Note: every value here is a machine-learned estimate of the named method's result; none was calculated or measured. Some random noise has been added.

The ML-HSE06 data give the full dissociation energy (cost of separating the cluster into a vacancy and individual dopants, all neutral) for a monovacancy with two Te and two Ga substituted in its first shell in silicon as 8.1 eV.
The ML-r2SCAN+rVV10 number for the relaxed work of separation (cost per unit area of detaching the film, with the impurity on the more favourable face) of Ni(001) on TiO2(110) (rutile structure) with 3/4 ML of Ti between them (remark: this method failed a lab check: a work of adhesion's change between two substrates) is about 3.7 J/m2.
Next is substitutional Y on the W site and Nb at an interstitial site on neighbouring sites in bulk 2H-WS2, where ML-HSE06 puts the neutral-pair binding energy (positive when the pair is more stable than its separate neutral parts) at about 1.99 eV.
In ML-HSE06, the pair binding energy associated with bixbyite In2O3 with Mn occupying one In site sitting right next to an interstitial N atom (remark: all defects neutral) is about 2.2 eV.
In this work, the interfacial work of separation (both surfaces relaxed, impurity retained by the one that binds it more strongly) for Cr(110) bonded to Ta2C(01-11) (anti-CdI2 structure) with N impurities at 5.7e14 cm⁻² in between (remark: not checked against measurements) at the ML-r2SCAN level is 3.6 J/m2.
Here the relaxed separation work for Pt(111) on HfO2(001) (baddeleyite structure) with 13.3 S atoms per square nanometre where the two meet (remark: this method failed a lab check: a work of adhesion's change between two substrates) is given by ML-r2SCAN+rVV10 as about 0.5 J/m2.
